This document contains no calculations or measurements, only machine-learned estimates of what each named method would give. Some random noise has been added.

The table lists the ML-HSE06 pair binding energy (energy of the isolated neutral defects minus that of the neutral pair) for tetragonal SrTiO3 containing the Cl-on-O substitution and Ba substituting for Sr as nearest neighbours as 0.9 eV.
The value we adopt for the ML-HSE06 defect-pair binding energy (all species neutral, positive for attraction) of a defect pair in InGaZnO4 (P2/m) with an extra Pt atom between lattice sites next to Mn occupying one Ga site is about 0.1 eV.
The ML-HSE06 prediction for the defect-defect binding energy of SiGe, ordered as zinc blende (the real alloy is random) containing Ru at a site normally held by Ge and Cu at a site normally held by Si as nearest neighbours (remark: all defects neutral) is about 0.9 eV.
ML-r2SCAN+rVV10 | a layer of Al(111) on a substrate of B-ended aluminium diboride-type AlB2(0001) with N at 0.15 monolayer coverage sandwiched between them (remark: this method has passed no lab check, and failed one on pairs that react) | impurity-modified work of separation | 2.14 J/m²
In the case of a single C atom replacing Al with a single Cl interstitial as its nearest neighbour in zinc-blende AlAs, the pair dissociation energy (energy needed to split the neutral pair into isolated neutral defects) from ML-HSE06 is about 2.1 eV.
Entry for the PtGe/Si(001) heterointerface hosting the Sn-on-Si substitution (remark: an idealized interface): ML-r2SCAN segregation energy (final minus initial energy as the dopant leaves the semiconductor interior for the best interface site) = -0.49 eV.
With ML-r2SCAN, the interface segregation energy (lowest-energy interface site minus semiconductor bulk site) for TaIr3 on Si(001) with an extra S atom between lattice sites at the interface (remark: an idealized interface) is -1.6 eV.
Our ML-HSE06 estimate of the pairwise binding energy for Sb at a site normally held by Ge immediately neighbouring Co at a site normally held by Ge in SiGe (F-43m) (remark: all defects neutral) is about 1.6 eV.
The ML-r2SCAN segregation energy per atom (most stable interface position minus a position inside the semiconductor) for the C49-TiSi2/Ge(111) interface with the Si_Ge substitutional defect (remark: an idealized interface) is 0.1 eV.
With the ML-r2SCAN functional, the interfacial work of separation (both surfaces relaxed, impurity retained by the one that binds it more strongly) for Mo(110) bonded to matlockite-type LaOCl(001) with a sheet density of 9.5e14 C atoms per cm² in between (remark: not checked against measurements) works out to 0.04 J/m².
For reference, the ML-r2SCAN+rVV10 relaxed separation work for the NiAl(110)/rhenium diboride-type ReB2(11-20) interface with Mg at an areal density of 8.0 nm^-2 (remark: this method has passed no lab check, and failed one on pairs that react) is 1.9 J/m².
For the pair dissociation energy (energy needed to split the neutral pair into isolated neutral defects) for the nearest-neighbour pair of Si on the Zr sublattice and Cl substituting for O in monoclinic ZrO2, the ML-HSE06 value is 1.9 eV.
According to ML-r2SCAN, the best-site segregation energy (interface minus semiconductor interior) for an extra Li atom between lattice sites at the boundary between Ge(001) and a film of Pt2Ge (remark: an idealized interface) equals -1.3 eV.
Estimated relaxed film-substrate work of separation for W2C(111) (ζ-Fe2N structure) coated with Sn(100), with 7.1 atoms of S per square nanometre at the boundary (remark: not checked against measurements) (ML-r2SCAN): 0.6 J/m².
Method: ML-r2SCAN; property: relaxed interfacial work of separation; structure: the Os(0001)/corundum-type Al2O3(0001) junction incorporating S at 5.1 atoms per nm² (remark: not checked against measurements); value: 0.40 J/m².
Note on CuAu(101) bonded to 4H-type SiC(11-20) with 0.81 ML of N in between (remark: this method failed its lab check): relaxed work of adhesion with ML-r2SCAN+rVV10 is 1.4 J/m2.
The value we adopt for the ML-HSE06 pair binding energy (energy of the isolated neutral defects minus that of the neutral pair) of Bi substituting for Si next to substitutional Ni in Si is about 1.48 eV.
